Estimates, from a fitted model

Columns: ML-estimated band gap [eV]; ML-estimated melting temperature [K]; ML-estimated Debye temperature [kelvin]
NaCr0.4V0.6SnO4, 1.92 1636 480
CoI3O9, 3.08 739 250
CuCd0.15Zn0.85RbSe3, 1.19 1006 190
La2Se0.5O2.5, 3.96 2301 350
Sn0.96Co0.01Mo0.018W0.012O2 (P42/mnm, no. 136), 3.64 2094 550
TmBr0.97Cl0.03O, 5.62 1709 230
PtHgSr3O6, 2.30 1696 330
Mo3H9K3Cl4O4, 3.34 650 240
Ca4Ge3O9Cl2, 5.00 1653 390
spinel Co2FeS4, 0.34 1387 410
Sb2Se2.71S0.29, 1.17 822 180
S7Sm2Ti2, 0.77 1529 330
ordered NaSe0.5S1.5 (P21/c, no. 14), 2.27 565 230
PtKBr3, 2.03 702 120
Ga1.5Al0.5Te5, 1.09 947 190
Sr2NiSi2O7, 4.99 1960 490
CsSmSnS4, 2.68 1282 190
AlTlS2, 2.74 1148 200
Nb0.75Ta0.25BO4 (I41/amd), 4.35 1776 750
BeSr2Si2O7, 7.34 1935 550
RbYSe2, 3.23 1703 240
Sr3S3ClO8, 5.40 1193 330
CoSr2Ge2Se6O, 2.01 1180 210
PtH2O3, 2.43 855 390